# Neural-network predictions for known or invented materials

With ML-DFT (r2SCAN), we obtain for Al6Mg2Te in No. 189 an average interband dielectric loss factor ε″ over the 800–2500 nm band of 80.7.
Calculations on Au2Ag5Ni6TaMg in No. 123 with ML-DFT (r2SCAN) yield an A^U of 1.04.
Calculations on a Fm-3m KBr(110)/I-42d SiO2(110) heterostructure, fit 2 with ML-r2SCAN+rVV10 with HSE06 band edges yield a conduction band offset ΔE_c (positive if lower in SiO2) of 0.03 eV.
With ML-DFT (r2SCAN), we obtain for ZrMgSc2O in No. 123 a density ρ of 4.11 g/cm³.
Calculations on Ru3RhAu in Cmcm with ML-DFT (r2SCAN) yield a spin polarization of the density of states at the Fermi level of 1 %.
With ML-r2SCAN+rVV10, we obtain for Ag2CaSrBr2Cl4 in No. 2 an electron effective mass along c of 0.41 m_0.
With ML-DFT (r2SCAN), we obtain for InPtBa2 in No. 225 an average sound velocity of 1.26 km/s.
Calculations on TaGaPbSrO6 in No. 146 with ML-hybrid DFT (HSE06) yield a net spin moment of 0.000 μB per atom.